# Predictions of a model fitted to DFT for possibly hypothetical materials (not first-principles results)

According to ML-r2SCAN meta-GGA, the Ba_Y + Y_Ba antisite pair in Ba3Y4O9 in No. 146 (charge: 0) has an energy to exchange two nearby atoms of 1.63 eV. According to ML-r2SCAN+rVV10, amorphous Hf0.86Ta0.14O0.89N0.79 (remark: a learned potential made the glass) has a density of 10.01 g/cm³. According to ML-r2SCAN with HSE06 band edges, the rhenium/N-terminated diamond(110) contact (remark: this method failed a lab check) has an electron barrier of 2.66 eV. According to ML-r2SCAN meta-GGA, the Zr_Hf + Hf_Zr antisite pair in ordered Hf0.5Zr0.5RuTe in No. 115 (charge: 0) has an energy to exchange two nearby atoms of -0.04 eV. According to ML-r2SCAN with HSE06's shift, amorphous Ir85Ga9Nb6 oxide (remark: a learned potential made the glass; this method failed a lab check) has an estimated Tauc gap of 3.62 eV. At the ML-DD-RSH-CAM level, N on La's site in Ga3LaN4 in P-43m (remark: further charges may be stable) shows a transition level above valence band (0/-1) of 2.15 eV. At the ML-r2SCAN meta-GGA level, USc2FeC4 in Immm shows an estimated band gap of 0.00 eV. According to ML-PBEsol + spin-orbit coupling, SmTa3Bi3S7 in No. 194 has a phonon-limited resistivity at 300 K of 48 μΩ cm. According to ML-r2SCAN meta-GGA, amorphous Si61Sc24Ta15 oxynitride with 27% N (remark: a learned potential made the glass) has a formation energy of -2.52 eV/atom. According to ML-r2SCAN meta-GGA, LiPaNpO6 (11-20) in No. 163 has an ionization energy of 6.14 eV. According to ML-r2SCAN meta-GGA, the Rh host with Te solute at T = 750 K has a free energy of segregation to grain boundaries of -0.91 eV. According to ML-r2SCAN with HSE06's shift, amorphous Al0.75Si0.25O0.5N0.75 (remark: a learned potential made the glass; this method failed a lab check) has an estimated Tauc gap of 4.49 eV.